A fitted model's guesses for known or invented materials (not first-principles results).

When SrLa2TiO6 (space group P2_1/c, No. 14) (at 300 kelvin) is calculated with ML-r2SCAN, the monoisotopic lattice thermal conductivity is 2.0 W/m-K.
When C9H8N2O6 (space group P-1, No. 2) (at 300 kelvin) is calculated with ML-r²SCAN+rVV10, the monoisotopic lattice thermal conductivity is 1.6 W/m-K.
When CaMg2As2 (space group P-3m1, No. 164) (at 300 kelvin) is calculated with ML-r2SCAN, the monoisotopic lattice thermal conductivity is 7 W/m-K.
When BaAl2S4 (space group P4/nbm, No. 125) (at 300 kelvin) is calculated with ML-r²SCAN+rVV10, the monoisotopic lattice thermal conductivity is 6 W/m-K.
When La2TeMo2O12 (space group Fmm2) (at 300 K) is calculated with ML-r2SCAN, the monoisotopic lattice thermal conductivity is 2.0 W/m-K.
We ran ML-r²SCAN+rVV10 on Sr3PbS4 (space group I4/mmm, No. 139) (at 300 kelvin) and found that its monoisotopic lattice thermal conductivity is 4 W/m-K.
We ran ML-r2SCAN on Ca2GeAs2 (space group Cmc2_1, No. 36) (at 300 kelvin) and found that its monoisotopic lattice thermal conductivity is 2.5 W/m-K.
We ran ML-r2SCAN on Li7AsN4 (space group P4_2/nmc, No. 137) (at 300 kelvin) and found that its monoisotopic lattice thermal conductivity is 6 W/m-K.
We ran ML-r2SCAN on GdY7O12 (space group C2/c) (at 300 K) and found that its monoisotopic lattice thermal conductivity is 10 W/m-K.
When Ba6La9Sc3Ti4S32 (space group Cmc2_1, No. 36) (at 300 kelvin) is calculated with ML-r²SCAN+rVV10, the monoisotopic lattice thermal conductivity is 1.1 W/m-K.
When CsBa4P3 (space group P4/mmm, No. 123) is calculated with ML-r²SCAN+rVV10, the isotopically pure average lattice thermal conductivity at 300 K (r2SCAN, BTE) is 0.9 W/m-K.
When InCrF4 (space group C2/m, No. 12) (at 300 kelvin) is calculated with ML-r²SCAN+U+rVV10, the monoisotopic lattice thermal conductivity is 2.1 W/m-K.
We ran ML-r2SCAN on Na4Ca2SiP4 (space group Pmm2, No. 25) (at 300 kelvin) and found that its monoisotopic lattice thermal conductivity is 2.0 W/m-K.
We ran ML-r2SCAN on Al8As7P (space group C222_1, No. 20) (at 300 kelvin) and found that its monoisotopic lattice thermal conductivity is 52 W/m-K.
When SrSm4ZrTeO12 (space group Cm) (at 300 K) is calculated with ML-r2SCAN, the monoisotopic lattice thermal conductivity is 3 W/m-K.
We ran ML-r²SCAN+U on BeAl2TiO6 (space group R3, No. 146) (at 300 kelvin) and found that its monoisotopic lattice thermal conductivity is 15 W/m-K.